Source of all values: a machine-learned model estimating the named method's output, not calculations or measurements. Some random noise has been added.

The ML-r2SCAN value of the segregation energy per atom (most stable interface position minus a position inside the semiconductor) for an interstitial Pt atom at the interface that Si(110) forms with Er (remark: an idealized interface) is about -2.9 eV.
According to ML-r2SCAN+rVV10, the relaxed separation energy per unit area for the In(101)-on-WSi2(001) interface carrying an amount of N equivalent to 0.89 ML (remark: this method has passed no lab check, and failed one on pairs that react) equals 1.0 J/m^2.
Note on interstitial Au next to interstitial N in ZnTe (F-43m): association energy (neutral defects, isolated defects minus complex) with ML-HSE06 is 1.27 eV.
The segregation energy (negative when the best interface site is more stable than a site inside the semiconductor) that ML-r2SCAN assigns to a single Cl interstitial at the buried interface of Tl-covered Ge(001) (remark: an idealized interface) is -3.1 eV.
If ML-r2SCAN is used for an extra Zn atom between lattice sites at the interface that Ge(110) forms with TaGe2 (remark: an idealized interface), the resulting interfacial dopant segregation energy is -2.1 eV.
Result for a vacancy of Ge next to Fe on Ge's site in zinc-blende SiGe (F-43m, an ordered alloy), ML-HSE06 level, binding energy (positive if they attract) (between neutral defects): about 0.59 eV.
Q: What is the ML-r2SCAN+rVV10 relaxed adhesion energy (work per area to split the interface, minimized over which surface keeps the impurity) for the Ir(111)/baddeleyite-type ZrO2(-111) stack with P at 0.71 monolayer coverage between the layers (remark: this method failed a lab check: a work of adhesion's change between two substrates)? A: 0.9 J/m^2.
The predicted complex binding energy (isolated defects minus complex) for neutral defects for B replacing Ge neighboring Cu replacing Ge in zinc-blende Si₀.₅Ge₀.₅ (F4̄3m, no. 216, chemically ordered alloy), using ML-HSE06, is 0.27 eV.
For the work of separation (relaxed, with the impurity staying on whichever surface gives the lower energy) for Ir(111) on Ni2B(101) with Si at 12.6 atoms per nm² where the two meet (remark: not checked against measurements), the ML-r2SCAN value is 3.88 J/m^2.
At the ML-r2SCAN level, the energy of segregation (dopant at the optimal interface site minus dopant in the semiconductor) for the Fe_i defect at the plane of contact between Ti5Si3 and Ge(001) (remark: an idealized interface) is -2.7 eV.
The table lists the ML-r2SCAN relaxed separation energy per unit area for Sn(100) in contact with HfGeO4(001) across an interface containing S at 3.2 atoms per nm² (remark: not checked against measurements) as about 0.2 J/m^2.
Turning to the Mn interstitial bound to a single Bi3V defect in α-Ge (remark: all defects neutral), the ML-HSE06 incremental interstitial binding energy amounts to about 1.5 eV.
At the ML-HSE06 level, the capture energy (drop in energy on adding one neutral interstitial to the neutral cluster) for the complex formed when an interstitial S atom joins a single Te2V defect in diamond-cubic germanium (Fd-3m) is 2.2 eV.
System: a single Au interstitial in the interfacial region of Ni2Ga3/Ge(001) (remark: an idealized interface); functional: ML-r2SCAN; minimum segregation energy (interface minus semiconductor interior, at the most favourable site): -2.71 eV.
Modelling interstitial H next to an O vacancy in α-tin monoxide (P4/nmm, No. 129) with ML-HSE06, one finds that the pair binding energy (> 0 is attractive) for neutral pair from neutral constituents is 1.5 eV.
